Approximate values from a learned model for known or invented materials.

- SrMg₃SiN₄ [I4₁/a, #88], Tb replacing Sr (Tb_Sr), in the growth that favours it most: ML-r²SCAN with HSE06 band edges (remark: further charges may be stable) formation energy with the Fermi level at midgap 0.50 eV
- non-crystalline Al₀.₃₃Zr₀.₂₉Si₀.₂₇K₀.₁₁O₁.₆₇: ML-r²SCAN (remark: a learned potential made the glass) static relative permittivity ε_r 9.6
- amorphous K61S20Ge19 oxide: ML-r²SCAN+rVV10 (remark: a learned potential made the glass) formation energy -2.10 eV/atom
- non-crystalline Se₀.₅₆Ge₀.₂Te₀.₁₈S₀.₀₆: ML-r²SCAN+rVV10 (remark: a learned potential made the glass) modulus of elasticity in tension 14.6 GPa
- Sc3SbS3 [I4132]: ML-HSE predicted electronic band gap 0.36 eV
- niobium monosulfide on a cadmium selenide (10-10) substrate: ML-r²SCAN interfacial energy γ 0.02 J/m2
- BaAgScSe3 [P21/m], Hf on Sc's site: ML-r²SCAN+rVV10 with HSE06 band edges (remark: further charges may be stable) (+/0) donor level above the valence band 1.35 eV
- Al₃Tl₃Ga₂Te₁₂ [P-1, #2]: ML-r²SCAN+rVV10 predicted electronic band gap 0.90 eV
- monolayer MoTe2 on Al(111): ML-r²SCAN+rVV10 ideal work of separation (unrelaxed) 0.43 J/m2
- Au₂Ir₃PtGa₄ [P-4m2, #115]: ML-r²SCAN formation enthalpy -0.34 eV/atom
- Ti₄Au₄C₃ [R-3m, #166], (10-14) surface: ML-RPBE energy of adsorption of OH (GGA-RPBE) -1.12 eV
- strontium titanate (100)/strontium metatantalate (100) heterostructure, fit 2: ML-r²SCAN+rVV10 with HSE06 band edges valence-band offset (film minus the substrate) 1.09 eV